ML estimates for materials that may not exist (not simulated directly)

With ML-r²SCAN+rVV10, we obtain for an iridium oxide (110) contact to ML bismuth oxychloride a unrelaxed work of separation of 0.82 J/m².

Calculations on monolayer Bi2Te3 on PtTe2 with ML-r²SCAN+rVV10 yield a unrelaxed work of separation of 0.28 J/m².

Calculations on monolayer PdSe2 on NiAl(110) with ML-r²SCAN+rVV10 yield a unrelaxed work of separation of 2.63 J/m².

With ML-r²SCAN+rVV10, we obtain for a cobalt disilicide (111) contact to ML bismuth telluride a unrelaxed work of separation of 0.63 J/m².

With ML-r²SCAN+rVV10, we obtain for a lead (110) contact to ML MoSSe (S side down) a unrelaxed work of separation of 0.48 J/m².

With ML-r²SCAN+rVV10, we obtain for a thallium (0001) contact to ML indium monoselenide a unrelaxed work of separation of 0.40 J/m².

With ML-r²SCAN+rVV10, we obtain for a cobalt (0001) contact to ML tin selenide a unrelaxed work of separation of 2.30 J/m².

With ML-r²SCAN+rVV10, we obtain for monolayer MoSe2 on HfN(100) a unrelaxed work of separation of 1.35 J/m².

With ML-r²SCAN+rVV10, we obtain for a zinc (0001) contact to ML indium monoselenide a unrelaxed work of separation of 0.35 J/m².

Calculations on a ruthenium (10-11) contact to ML phosphorene with ML-r²SCAN+rVV10 yield a unrelaxed work of separation of 4.95 J/m².

With ML-r²SCAN+rVV10, we obtain for a 1T-TaS<sub>2</sub> contact to ML tin monosulfide a unrelaxed work of separation of 0.38 J/m².

Calculations on monolayer MoS2 on 1T-TaS2 with ML-r²SCAN+rVV10 yield a unrelaxed work of separation of 0.31 J/m².